Estimated by a model fitted to DFT

Compound; Theory; Remark; Ideal work of separation [J/m^2]
orthorhombic RuAs2 (010) deposited on trigonal La2O3 (0001); estimated r2SCAN+rVV10; -; 0.7
monoclinic CoGe (110) deposited on tetragonal TaO2 (110); estimated r2SCAN+rVV10; -; 1.7
B2 YAg (100) deposited on orthorhombic K2Se3 (100); estimated r2SCAN+rVV10; this method failed a lab check: work of separation; 3.3
P-3m1 NiTe2(0001) on Fm-3m HfC(100); estimated r2SCAN+rVV10; -; 1